Estimated by a model fitted to DFT

1. Fd-3m YRh2(111) on P4/mmm CuAu(110): surrogate r2SCAN+rVV10 work of separation 3.31 J/m²
2. Pm-3m NiAl(110) on Cmcm InI(001): surrogate r2SCAN+rVV10 (remark: this method failed a lab check: work of separation) work of separation 0.68 J/m²
3. cubic PrPt$_2$(110)/monoclinic La$_2$Si$_2$O$_7$(011): surrogate r2SCAN+rVV10 (remark: this method failed a lab check: work of separation) work of separation 1.59 J/m²
4. cubic BaNbO$_3$(110)/cubic Ag$_3$PO$_4$(110): surrogate r2SCAN+rVV10 (remark: this method failed a lab check: work of separation) work of separation 2.06 J/m²
5. trigonal La$_2$O$_2$S(01$\bar{1}$1)/tetragonal SrTiN$_2$(001): surrogate r2SCAN+rVV10 work of separation 0.96 J/m²
6. Pn-3m Ag2O(100) on P-3m1 Er2O2Se(0001): surrogate r2SCAN+rVV10 work of separation 1.05 J/m²
7. Be(0001) bonded to Mo$_2$C(101): surrogate r2SCAN+rVV10 (remark: this method has passed no lab check, and failed one on pairs that react) work of separation 3.6 J/m²
8. hexagonal Ru(10$\bar{1}$0)/tetragonal MgSiAs$_2$(001): surrogate r2SCAN+rVV10 (remark: this method failed a lab check: work of separation) work of separation 3.18 J/m²
9. Pm-3m HoMg(110) on Pm-3m HfIr3(100): surrogate r2SCAN+rVV10 work of separation 4.49 J/m²
10. cubic K$_2$SiF$_6$(110)/orthorhombic LaGaO$_3$(001): surrogate r2SCAN+rVV10 work of separation 0.53 J/m²
11. hexagonal Ti$_2$AlN(0001)/tetragonal ZnSnSb$_2$(110): surrogate r2SCAN+rVV10 (remark: this method failed a lab check: work of separation) work of separation 2.81 J/m²
12. Fm-3m YH2(111) on P63mc ZnS(0001)A [4H polytype]: surrogate r2SCAN+rVV10 (remark: this method failed a lab check: work of separation) work of separation 1.04 J/m²